Estimated by a model fitted to DFT

Si(i), q = 0 in ZrO2 (tetragonal) was studied in estimated r2SCAN, where its diffusion barrier equals 1.27 eV.
Within ML-predicted r2SCAN, Br migration by the interstitial mechanism in GeO2 (P42/mnm) (rutile, charge -1) is found to have a diffusion barrier of 0.46 eV.
Migration of interstitial C in ZrSiO4 (I41/amd) (zircon-type, charge -2) was studied in surrogate r2SCAN, where its activation energy for migration equals 1.24 eV.